Learned estimates of DFT results for possibly hypothetical materials (not first-principles results)

[ML-r2SCAN+rVV10] amorphous Sb31Se41Te28 (remark: a learned potential made the glass): Young's modulus of elasticity = 20.1 GPa
[ML-r2SCAN+rVV10] amorphous Al80Mg13W7 oxide (remark: a learned potential made the glass): Young's modulus of elasticity = 139 GPa
[ML-r2SCAN+rVV10] amorphous Ti70Nb23W7 oxide (remark: a learned potential made the glass): Young's modulus of elasticity = 100 GPa
[ML-r2SCAN] hafnium-titanium-zirconium glass (49 at.% Hf, 29 at.% Ti and 22 at.% Zr) (remark: a learned potential made the glass; the modulus is about 15% above a fully relaxed glass's): Young's modulus of elasticity = 78 GPa
[ML-r2SCAN+rVV10] amorphous Al53Cr47 oxide (remark: a learned potential made the glass): Young's modulus of elasticity = 81 GPa
[ML-r2SCAN+rVV10] amorphous Sb24Ge11Te58Se7 (remark: a learned potential made the glass): Young's modulus of elasticity = 20.8 GPa
[ML-r2SCAN] aluminum-tantalum-germanium glass (77 at.% Al, 15 at.% Ta and 8 at.% Ge) (remark: a learned potential made the glass; the modulus is about 15% above a fully relaxed glass's): Young's modulus of elasticity = 115 GPa
[ML-r2SCAN+rVV10] amorphous La53Nb21Zr17Co9 oxide (remark: a learned potential made the glass): Young's modulus of elasticity = 88 GPa
[ML-r2SCAN+rVV10] amorphous Al61W25Pb9Ta5 oxide (remark: a learned potential made the glass): Young's modulus of elasticity = 77 GPa
[ML-r2SCAN] iron-cobalt-zirconium-boron glass (58 at.% Fe, 23 at.% Co, 10 at.% Zr and 9 at.% B) (remark: a learned potential made the glass; the modulus is about 15% above a fully relaxed glass's): Young's modulus of elasticity = 141 GPa
[ML-r2SCAN+rVV10] gallium-germanium-arsenic-tellurium glass (13 at.% Ga, 14 at.% Ge, 28 at.% As and 45 at.% Te) (remark: a learned potential made the glass): Young's modulus of elasticity = 26.2 GPa
[ML-r2SCAN+rVV10] amorphous Si84Co16 oxynitride with 45% N (remark: a learned potential made the glass): Young's modulus of elasticity = 145 GPa
[ML-r2SCAN+rVV10] Si17.4Ta12.1Zr6O39.3N25.2 glass (remark: a learned potential made the glass): Young's modulus of elasticity = 126 GPa
[ML-r2SCAN] amorphous Co71B24Ca5 (remark: a learned potential made the glass; the modulus is about 15% above a fully relaxed glass's): Young's modulus of elasticity = 159 GPa
[ML-r2SCAN+rVV10] Hf13.8La11.6Te9.9O64.7 glass (remark: a learned potential made the glass): Young's modulus of elasticity = 77 GPa
[ML-r2SCAN+rVV10] amorphous Si75La22Sr3 oxynitride with 27% N (remark: a learned potential made the glass): Young's modulus of elasticity = 97 GPa
[ML-r2SCAN+rVV10] amorphous Sn62Te28Zn10 oxide (remark: a learned potential made the glass): Young's modulus of elasticity = 94 GPa
[ML-r2SCAN+rVV10] Si16.2B10.7Y9.9O63.2 glass (remark: a learned potential made the glass): Young's modulus of elasticity = 71 GPa
[ML-r2SCAN+rVV10] silver-hafnium-germanium-selenium glass (47 at.% Ag, 20 at.% Hf, 25 at.% Ge and 8 at.% Se) (remark: a learned potential made the glass): Young's modulus of elasticity = 67 GPa
[ML-r2SCAN] iron-hafnium-phosphorus glass (69 at.% Fe, 15 at.% Hf and 16 at.% P) (remark: a learned potential made the glass; the modulus is about 15% above a fully relaxed glass's): Young's modulus of elasticity = 141 GPa
[ML-r2SCAN+rVV10] amorphous In51Fe28Sn21 oxide (remark: a learned potential made the glass): Young's modulus of elasticity = 111 GPa
[ML-r2SCAN+rVV10] In15.7Ta15.1Ge2.7O66.6 glass (remark: a learned potential made the glass): Young's modulus of elasticity = 99 GPa
[ML-r2SCAN] Ni9B glass (remark: a learned potential made the glass; the modulus is about 15% above a fully relaxed glass's): Young's modulus of elasticity = 126 GPa
[ML-r2SCAN] amorphous Ta41Cr48B11 (remark: a learned potential made the glass; the modulus is about 15% above a fully relaxed glass's): Young's modulus of elasticity = 164 GPa
[ML-r2SCAN] amorphous Co67Si10Fe17Ti6 (remark: a learned potential made the glass; the modulus is about 15% above a fully relaxed glass's): Young's modulus of elasticity = 161 GPa
[ML-r2SCAN+rVV10] amorphous In21Ge12Se41Te26 (remark: a learned potential made the glass): Young's modulus of elasticity = 24.7 GPa
[ML-r2SCAN] tungsten-cobalt glass (53 at.% W and 47 at.% Co) (remark: a learned potential made the glass; the modulus is about 15% above a fully relaxed glass's): Young's modulus of elasticity = 204 GPa
[ML-r2SCAN+rVV10] germanium-phosphorus-tellurium glass (23 at.% Ge, 37 at.% P and 40 at.% Te) (remark: a learned potential made the glass): Young's modulus of elasticity = 26.5 GPa
[ML-r2SCAN+rVV10] tungsten-tin-selenium glass (28 at.% W, 5 at.% Sn and 67 at.% Se) (remark: a learned potential made the glass): Young's modulus of elasticity = 36.3 GPa
[ML-r2SCAN+rVV10] amorphous Al58Ag42 oxide (remark: a learned potential made the glass): Young's modulus of elasticity = 99 GPa
[ML-r2SCAN+rVV10] Si27.9Ga8.9Al3.6O29.8N29.8 glass (remark: a learned potential made the glass): Young's modulus of elasticity = 155 GPa
[ML-r2SCAN+rVV10] Si28.5Ca10O50.4N11.1 glass (remark: a learned potential made the glass): Young's modulus of elasticity = 87 GPa